At the ML-r²SCAN with HSE06's shift level, amorphous Ga26Sb22Zr52 (remark: a learned potential made the glass; this method failed a lab check) shows a predicted Tauc gap of 2.43 eV.

According to ML-r²SCAN with HSE06's shift, amorphous Ti83Hf12Al5 oxide (remark: a learned potential made the glass; this method failed a lab check) has a predicted Tauc gap of 4.05 eV.

At the ML-r²SCAN with HSE06's shift level, amorphous Ti53Sr47 oxide (remark: a learned potential made the glass; this method failed a lab check) shows a predicted Tauc gap of 4.62 eV.

At the ML-r²SCAN with HSE06's shift level, amorphous Si55Ca30La15 oxynitride with 55% N (remark: a learned potential made the glass; this method failed a lab check) shows a predicted Tauc gap of 4.27 eV.

According to ML-r²SCAN with HSE06's shift, amorphous Ti69Hf24P7 oxide (remark: a learned potential made the glass; this method failed a lab check) has a predicted Tauc gap of 4.13 eV.

According to ML-r²SCAN with HSE06's shift, amorphous As₂₁B₁₆Te₄₂S₂₁ (at.%) (remark: a learned potential made the glass; this method failed a lab check) has a predicted Tauc gap of 0.95 eV.

At the ML-r²SCAN with HSE06's shift level, amorphous Sn39In34W27 oxide (remark: a learned potential made the glass; this method failed a lab check) shows a predicted Tauc gap of 3.48 eV.

According to ML-r²SCAN with HSE06's shift, amorphous SiO₂–SrO–B₂O₃–Al₂O₃ (65.6 mol% SiO₂, 26.9 mol% SrO, 4.3 mol% B₂O₃, 3.2 mol% Al₂O₃) (remark: a learned potential made the glass; this method failed a lab check) has a predicted Tauc gap of 6.49 eV.

At the ML-r²SCAN with HSE06's shift level, amorphous S51Ta30Ti19 oxide (remark: a learned potential made the glass; this method failed a lab check) shows a predicted Tauc gap of 4.16 eV.

At the ML-r²SCAN with HSE06's shift level, amorphous Si46Ge29B20Co5 oxide (remark: a learned potential made the glass; this method failed a lab check) shows a predicted Tauc gap of 5.84 eV.

According to ML-r²SCAN with HSE06's shift, amorphous TiO₂–HfO₂–La₂O₃ (53.6 mol% TiO₂, 37.2 mol% HfO₂, 9.3 mol% La₂O₃) (remark: a learned potential made the glass; this method failed a lab check) has a predicted Tauc gap of 4.30 eV.

According to ML-r²SCAN with HSE06's shift, amorphous La₂O₃–Lu₂O₃–HfO₂–ZrO₂ (29.7 mol% La₂O₃, 15.2 mol% Lu₂O₃, 27.5 mol% HfO₂, 27.5 mol% ZrO₂) (remark: a learned potential made the glass; this method failed a lab check) has a predicted Tauc gap of 5.26 eV.

At the ML-r²SCAN with HSE06's shift level, amorphous Y₂O₃–Ta₂O₅–Nb₂O₅ (39 mol% Y₂O₃, 34 mol% Ta₂O₅, 27 mol% Nb₂O₅) (remark: a learned potential made the glass; this method failed a lab check) shows a predicted Tauc gap of 4.55 eV.

According to ML-r²SCAN with HSE06's shift, amorphous Ge₁₀Sb₁₄Te₇₆ (at.%) (remark: a learned potential made the glass; this method failed a lab check) has a predicted Tauc gap of 0.53 eV.

At the ML-r²SCAN with HSE06's shift level, amorphous P₂O₅–HfO₂–Al₂O₃–GeO₂ (21.1 mol% P₂O₅, 34 mol% HfO₂, 15 mol% Al₂O₃, 29.9 mol% GeO₂) (remark: a learned potential made the glass; this method failed a lab check) shows a predicted Tauc gap of 5.85 eV.

According to ML-r²SCAN with HSE06's shift, amorphous Te₀.₈₈Y₀.₁₂O₁.₃₆N₀.₃₈ (remark: a learned potential made the glass; this method failed a lab check) has a predicted Tauc gap of 3.09 eV.

At the ML-r²SCAN with HSE06's shift level, amorphous Hf₀.₄₈Si₀.₂₉Al₀.₂₃O₁.₇₂N₀.₁₁ (remark: a learned potential made the glass; this method failed a lab check) shows a predicted Tauc gap of 5.17 eV.

According to ML-r²SCAN with HSE06's shift, amorphous Te45Co23La20Al12 oxide (remark: a learned potential made the glass; this method failed a lab check) has a predicted Tauc gap of 3.79 eV.

According to ML-r²SCAN with HSE06's shift, amorphous Bi69Zr18Nb13 oxide (remark: a learned potential made the glass; this method failed a lab check) has a predicted Tauc gap of 3.39 eV.

At the ML-r²SCAN with HSE06's shift level, amorphous Ta₂O₅–HfO₂–Al₂O₃–SiO₂ (49.6 mol% Ta₂O₅, 27.2 mol% HfO₂, 10.4 mol% Al₂O₃, 12.8 mol% SiO₂) (remark: a learned potential made the glass; this method failed a lab check) shows a predicted Tauc gap of 4.83 eV.

At the ML-r²SCAN with HSE06's shift level, amorphous Nb₂O₅–SiO₂–TiO₂–PbO (19.8 mol% Nb₂O₅, 34.7 mol% SiO₂, 33.5 mol% TiO₂, 12 mol% PbO) (remark: a learned potential made the glass; this method failed a lab check) shows a predicted Tauc gap of 4.20 eV.

At the ML-r²SCAN with HSE06's shift level, amorphous Al₂O₃–HfO₂–La₂O₃ (66.4 mol% Al₂O₃, 23 mol% HfO₂, 10.6 mol% La₂O₃) (remark: a learned potential made the glass; this method failed a lab check) shows a predicted Tauc gap of 6.13 eV.

At the ML-r²SCAN with HSE06's shift level, amorphous SiO₂–ZrO₂–La₂O₃ (59.9 mol% SiO₂, 27.1 mol% ZrO₂, 13 mol% La₂O₃) (remark: a learned potential made the glass; this method failed a lab check) shows a predicted Tauc gap of 5.84 eV.

According to ML-r²SCAN with HSE06's shift, amorphous B₂O₃–P₂O₅–SiO₂ (48.7 mol% B₂O₃, 22.2 mol% P₂O₅, 29.1 mol% SiO₂) (remark: a learned potential made the glass; this method failed a lab check) has a predicted Tauc gap of 7.71 eV.

At the ML-r²SCAN with HSE06's shift level, amorphous Y₂O₃–HfO₂ (78.6 mol% Y₂O₃, 21.4 mol% HfO₂) (remark: a learned potential made the glass; this method failed a lab check) shows a predicted Tauc gap of 5.28 eV.

At the ML-r²SCAN with HSE06's shift level, amorphous Bi73Al17Fe10 oxynitride with 26% N (remark: a learned potential made the glass; this method failed a lab check) shows a predicted Tauc gap of 2.59 eV.

At the ML-r²SCAN with HSE06's shift level, amorphous Hf68Zn21La11 oxynitride with 13% N (remark: a learned potential made the glass; this method failed a lab check) shows a predicted Tauc gap of 4.09 eV.

At the ML-r²SCAN with HSE06's shift level, amorphous Bi67Si21Sc12 oxynitride with 50% N (remark: a learned potential made the glass; this method failed a lab check) shows a predicted Tauc gap of 2.50 eV.

At the ML-r²SCAN with HSE06's shift level, amorphous Na₃₇Si₂₁Sb₄₂ (at.%) (remark: a learned potential made the glass; this method failed a lab check) shows a predicted Tauc gap of 1.01 eV.

At the ML-r²SCAN with HSE06's shift level, amorphous Ni91Zr9 oxide (remark: a learned potential made the glass; this method failed a lab check) shows a predicted Tauc gap of 4.05 eV.

According to ML-r²SCAN with HSE06's shift, amorphous Ge22Te44Sb34 (remark: a learned potential made the glass; this method failed a lab check) has a predicted Tauc gap of 0.44 eV.

According to ML-r²SCAN with HSE06's shift, amorphous TiO₂-ZrO₂ (molar ratio 82:18) (remark: a learned potential made the glass; this method failed a lab check) has a predicted Tauc gap of 4.05 eV.